1. Ba3Ga4O9 [P-1], (001) surface: ML-r2SCAN γ_surf 0.81 J/m^2
2. hexagonal LaPdGa intermetallic [P-62m, no. 189], (11-20)-oriented surface: ML-r2SCAN γ_surf 1.10 J/m^2
3. trigonal europium gold oxide (EuAu3O6) [P-3, no. 147], (0001)-oriented surface: ML-r2SCAN γ_surf 0.65 J/m^2
4. Li3PS4 [Pmn21], (100) surface: ML-r2SCAN γ_surf 0.29 J/m^2
5. Pr2Cu2As3Se [P21/m], (013) surface: ML-r2SCAN γ_surf 0.79 J/m^2
6. hexagonal potassium lithium tin telluride (KLiSn2Te3) [P63/mmc, no. 194], (10-10)-oriented surface: ML-r²SCAN+D4 γ_surf 0.29 J/m^2
7. La5Al3Sn3O18 [P3], (10-11) surface: ML-r2SCAN γ_surf 1.39 J/m^2
8. Ca2Cr12Si7 [I213], (100) surface: ML-r2SCAN γ_surf 1.67 J/m^2
9. rhombohedral As2Cd2KPZn2(01-15) surface [R-3m, no. 166]: ML-r²SCAN+rVV10 γ_surf 0.57 J/m^2
10. monoclinic H2Mg8OSb4(30-1) surface [P21/c, no. 14]: ML-r²SCAN+rVV10 γ_surf 0.63 J/m^2
11. orthorhombic silver tantalum oxide (AgTaO3) [Pmc21, no. 26], (010)-oriented surface: ML-r2SCAN γ_surf 0.94 J/m^2
12. rhombohedral praseodymium dysprosium oxide (Pr3DyO6) [R-3, no. 148], (10-11)-oriented surface: ML-r2SCAN γ_surf 1.25 J/m^2
13. orthorhombic hafnium platinum oxide (HfPtO2) [Pnn2, no. 34], (010)-oriented surface: ML-r2SCAN γ_surf 1.18 J/m^2
14. cubic rubidium potassium rhodium fluoride (Rb2KRhF6) [Fm-3m, no. 225], (110)-oriented surface: ML-r2SCAN γ_surf 0.51 J/m^2
15. orthorhombic barium aluminum oxide (Ba3Al2O) [Cmcm, no. 63], (131)-oriented surface: ML-r²SCAN+rVV10 γ_surf 0.56 J/m^2
16. UI3F [C2/m], (20-1) surface: ML-r²SCAN+rVV10 γ_surf 0.13 J/m^2
17. Zn4Co3Sn14Ir3 [P4mm], (211) surface: ML-PBEsol γ_surf 0.94 J/m^2
18. monoclinic RbSbTe3(10-1) surface [P21/c, no. 14]: ML-r2SCAN γ_surf 0.12 J/m^2
19. orthorhombic lithium bismuth sulfide (Li5BiS4) [Immm, no. 71], (101)-oriented surface: ML-r²SCAN+rVV10 γ_surf 0.45 J/m^2
20. hexagonal LuCuSn intermetallic [P63/mmc, no. 194], (20-21)-oriented surface: ML-r2SCAN γ_surf 1.25 J/m^2
21. monoclinic CsO4SiY(10-2) surface [P21/m, no. 11]: ML-r2SCAN γ_surf 0.45 J/m^2
22. cubic lanthanum iridium silicide (LaIrSi) [P213, no. 198], (111)-oriented surface: ML-r2SCAN γ_surf 1.43 J/m^2
23. orthorhombic Li2Zn14In18Pd5 intermetallic [Cmmm, no. 65], (021)-oriented surface: ML-r²SCAN+rVV10 γ_surf 0.84 J/m^2
24. tetragonal indium gallium aluminum arsenide (In2GaAlAs4) [I-42m, no. 121], (001)-oriented surface: ML-r2SCAN γ_surf 0.85 J/m^2
25. orthorhombic SiTe2Y3(103) surface [Immm, no. 71]: ML-r2SCAN γ_surf 0.60 J/m^2
26. PrZnH [Cmcm], (110) surface: ML-r2SCAN γ_surf 1.03 J/m^2
27. monoclinic barium strontium gallium selenide (BaSrGa2Se5) [C2/c, no. 15], (10-2)-oriented surface: ML-r²SCAN+rVV10 γ_surf 0.51 J/m^2
28. monoclinic AgLaO6WZn(10-2) surface [P21, no. 4]: ML-r2SCAN γ_surf 0.88 J/m^2
29. tetragonal zinc aluminum tin arsenide (ZnAl2SnAs4) [I-42m, no. 121], (100)-oriented surface: ML-r²SCAN+rVV10 γ_surf 0.99 J/m^2
30. trigonal NNaS2Sc2(0001) surface [P-3m1, no. 164]: ML-r2SCAN γ_surf 0.84 J/m^2
31. orthorhombic nickel manganese iron sulfide (NiMnFeS4) [Imma, no. 74], (103)-oriented surface: ML-LDA γ_surf 0.90 J/m^2
32. monoclinic NiO2Te2(001) surface [C2/c, no. 15]: ML-r²SCAN+rVV10 γ_surf 0.25 J/m^2